Surrogate-model predictions

* Cs2GeF6(111) on top of rhombohedral InSe(0001): ML-predicted r2SCAN+rVV10 ideal work of separation 0.2 J m-2
* LaGa2(10-11) on top of Pt2Si(101): ML-predicted r2SCAN+rVV10 ideal work of separation 2.5 J m-2
* Ba(110)/VC(001) (rock salt type) interface: ML-predicted r2SCAN+rVV10 (remark: this method has passed no lab check, and failed one on pairs that react) ideal work of separation 1.6 J m-2
* tetragonal HfO2(001) on top of Sb2Te3(0001): ML-predicted r2SCAN+rVV10 ideal work of separation 0.4 J m-2